Rough figures, taken from calculations and perturbed at random

BN (F-43m), Be occupying one B site directly beside the N vacancy by approximate HSE06 (remark: v_N can rearrange into a lower defect) -> complex binding energy for total charge 0 1.29 eV
wurtzite GaN, substitutional Ge on the Ga site paired with Ge at a site normally held by Ga at nearest-neighbour distance by approximate HSE06 -> binding energy of the neutral pair -0.53 eV